Neural-network predictions for real and hypothetical materials.

Within ML-DFT (r2SCAN), the (20-1) surface of CaMnZnSb2 (space group P21/m) is found to have a surface energy of 0.5 J/m^2.